A fitted model's guesses for real and hypothetical materials.

formula  space group  system  method  result
triclinic Cu2ZnGeTeSe3  P1, no. 1  -  ML-r²SCAN+rVV10  effective mass of holes 0.53 m₀
tetragonal Na4CrF6  P4/mmm, no. 123  Cr–Na exchange defect, charge: 0  ML-r²SCAN+U  energy cost of swapping two nearby atoms 1.82 eV
trigonal AgCu2Sc3S6  P31m, no. 157  -  ML-r2SCAN  electron effective mass 1.03 m₀
Mo3O4(OH)2  P21/c  -  an ML model of a calculation of effective masses (r²SCAN on HSE06's structure, without spin-orbit coupling)  ⟨mh*⟩ 3.23 m₀
(111) cubic MoPt3 surface  Pm-3m, no. 221  -  ML-RPBE  E_ads(S) from RPBE -1.76 eV
TmSc3Fe3Si2Ge2  R-3m  (0001) surface  ML-PBEsol  electron work function 2.93 eV
cubic NiRhPtZn  F-43m, no. 216  neutral V_Rh, Rh-rich regime  ML-r2SCAN  defect formation enthalpy ΔHf 0.81 eV
Mg (0001)–single-layer PtS2 interface  -  -  ML-r²SCAN+rVV10  work of separation without relaxation 2.00 J/m2